ML estimates for known or invented materials (not calculations).

Within ML-hybrid DFT (HSE06), NaAgMgSiO4 (Pc) is found to have a high-frequency dielectric constant of 2.81.
Within ML-r2SCAN+rVV10, monolayer WSSe (S side down) on Al(111) is found to have an unrelaxed separation energy per unit area of 0.39 J/m2.